Surrogate-model predictions

Q: What does ML-estimated r2SCAN give for W hopping between interstitial positions in zinc selenide (No. 216) (zinc-blende, q=0)?
A: The migration barrier is 1.06 eV.

Q: What does surrogate r2SCAN give for S hopping between interstitial positions in tungsten diselenide (No. 194) (bulk 2H, q=+2)?
A: The migration barrier is 1.18 eV.

Task: estimate the ML-predicted HSE06 result for the Ca-P pair (Ca_{In}–P_{O}) in c-indium(III) oxide (remark: shallow levels aren't counted).
Answer: transition level above valence band (+2/0) 2.27 eV

Q: What does estimated r2SCAN give for Pd migration by the interstitial mechanism in ZrO2 (P42/nmc) (tetragonal, charge 0)?
A: The migration barrier is 1.35 eV.

Q: What does surrogate HSE06 give for the vacancy-Be pair (V_{Ti}–Be_{i}) in tetragonal STO (remark: shallow levels aren't counted)?
A: The transition level above valence band (+1/-2) is 1.12 eV.

Task: estimate the surrogate HSE06 result for Si-vacancy-assisted migration of Si-site Fe in silicon carbide (No. 216) (3C, q=-1).
Answer: migration barrier 4.1 eV

Task: estimate the surrogate HSE06 result for the Ag-Be pair (Ag_{C}–Be_{C}) in cubic diamond (carbon).
Answer: binding energy (positive if they attract) (between neutral defects) 6.77 eV

Task: estimate the surrogate HSE06 result for the I-N pair (I_{P}–N_{i}) in zinc blende indium phosphide (No. 216).
Answer: binding energy (positive if they attract) (I_P(+2) + N_i(-1) → I_P–N_i(+1)) 0.93 eV

Q: What does ML-estimated HSE06 give for the Cd-Y pair (Cd_{Ga}–Y_{Ga}) in α-gallium nitride (remark: shallow levels aren't counted)?
A: The transition level above valence band (0/-1) is 0.5 eV.

Q: What does ML-estimated r2SCAN give for O-vacancy-assisted migration of O-site N in zinc oxide (No. 186) (wurtzite, q=-1)?
A: The migration barrier is 2.63 eV.

Task: estimate the surrogate r2SCAN result for O-vacancy-assisted migration of O-site N in hafnia (No. 14) (monoclinic, q=+1).
Answer: migration barrier 2.27 eV

Task: estimate the surrogate HSE06 result for S hopping between interstitial positions in LAO (No. 167) (rhombohedral, q=+2).
Answer: migration barrier 1.58 eV

Q: What does ML-HSE06 give for the Na-W pair (Na_{Hf}–W_{Hf}) in ordered Hf0.5Zr0.5O2 (No. 7) (ordered alloy structure)?
A: The binding energy (positive if they attract) (between neutral defects) is 4.75 eV.

Task: estimate the ML-predicted HSE06 result for the Fe-Ge pair (Fe_{Sn}–Ge_{Sn}) in rutile tin dioxide (No. 136) (remark: shallow levels aren't counted).
Answer: transition level above valence band (+2/+1) 0.28 eV

Q: What does ML-HSE06 give for the Ga-Nb pair (Ga_{Al}–Nb_{Al}) in α-aluminum oxide?
A: The binding energy (positive if they attract) (Ga_Al(0) + Nb_Al(-1) → Ga_Al–Nb_Al(-1)) is 0.34 eV.

Q: What does ML-predicted HSE06 give for Zr migration by the interstitial mechanism in Sc2O3 (Ia-3) (bixbyite, charge +2)?
A: The migration barrier is 2.14 eV.

Q: What does estimated HSE06 give for As on N's site next to Sn on Al's site in wurtzite AlN (P63mc) (remark: shallow levels aren't counted)?
A: The transition level above valence band (+4/+3) is 0.04 eV.

Task: estimate the surrogate HSE06 result for the Hf-Sn pair (Hf_{Si}–Sn_{Si}) in beta-silicon nitride (remark: shallow levels aren't counted).
Answer: transition level above valence band (0/-2) 3.99 eV

Task: estimate the ML-HSE06 result for the vacancy-Co pair (V_{B}–Co_{i}) in hexagonal boron nitride.
Answer: binding energy (positive if they attract) (v_B(-1) + Co_i(+1) → v_B–Co_i(0)) 4.55 eV

Q: What does surrogate HSE06 give for I on O's site next to interstitial Cl in rutile GeO2 (P42/mnm)?
A: The binding energy (positive if they attract) (between neutral defects) is 2.21 eV.

Task: estimate the ML-predicted HSE06 result for Ge on Mg's site next to Ti on Mg's site in MgO (Fm-3m).
Answer: binding energy (positive if they attract) (Ge_Mg(-2) + Ti_Mg(0) → Ge_Mg–Ti_Mg(-2)) 0.69 eV

Q: What does surrogate HSE06 give for Si hopping between interstitial positions in cadmium telluride (No. 216) (zinc-blende, q=+2)?
A: The migration barrier is 0.77 eV.

Task: estimate the surrogate r2SCAN result for Si hopping between interstitial positions in tungsten disulfide (No. 194) (bulk 2H, q=+4).
Answer: migration barrier 1.48 eV

Task: estimate the ML-estimated r2SCAN result for Au hopping between interstitial positions in boron arsenide (No. 216) (zinc-blende, q=+1).
Answer: migration barrier 1.11 eV